# Approximate values from a learned model (not simulated directly)

When Ir5Os3 (space group Cmmm, no. 65) is calculated with ML-DFT (r2SCAN), the density is 19.5 g/cm³.

We ran ML-r2SCAN+rVV10 with HSE06 band edges on the hexagonal Ho(0001)/trigonal Ge2As2Te5(0001) contact (remark: this method failed a lab check; 4f levels left out) and found that its hole barrier is 0.37 eV.